Estimated by a model fitted to DFT

When a complex of substitutional Fe on the Hf site and a single Li interstitial at nearest-neighbour separation in monoclinic HfO2 is calculated with ML-predicted HSE06, the pair binding energy (Fe_Hf(-2) + Li_i(+1) → Fe_Hf–Li_i(-1)) is 1.19 eV. We ran ML-predicted HSE06 on substitutional Nb on the Ga sublattice paired with an extra, interstitial Be atom in CuAu-I ordered InGaAs2 [P-4m2] (an ordered alloy) (remark: shallow levels aren't counted) and found that its position of the +2/+1 level above the VBM is 0.54 eV. We ran estimated HSE06 on the Mg_Ga-Zn_Ga complex in zinc-blende GaSb and found that its binding energy when E_F lies at the valence band's top is -0.07 eV. We ran ML-HSE06 on Te on O's site next to interstitial F in α-quartz SiO2 (remark: shallow levels aren't counted) and found that its E_C − ε(0/-1) is 4.21 eV. We ran surrogate r2SCAN on W on the Zn site paired with a Zn vacancy [-2] in ZnSe [F-43m] (zinc-blende) and found that its kinetic barrier to long-range diffusion is 1.74 eV. When the Ge_Mg-Sc_Mg pair in MgO [Fm-3m] is calculated with estimated HSE06, the pair binding energy at total charge +3 is -0.77 eV. We ran surrogate HSE06 on a complex of Nb substituting for Si and Re at a Si site in β-Si3N4 and found that its binding energy in the neutral charge state is 1.02 eV. We ran surrogate HSE06 on a Cl atom occupying a Si site next to a N_i interstitial in 3C-SiC [F-43m] and found that its binding energy in the neutral charge state is 2.76 eV.